# ML estimates for materials that may not exist (not simulated directly)

When C2/m HgCdO2(11-1) on F-43m InP(110) is calculated with ML-r2SCAN+rVV10 with HSE06 band edges, the valence offset (film less substrate) is -1.1 eV.

We ran ML-r2SCAN+rVV10 with HSE06 band edges on Pm-3m CsAu(100) on Pm-3m CsHgF3(110) and found that its valence offset (film less substrate) is 1.6 eV.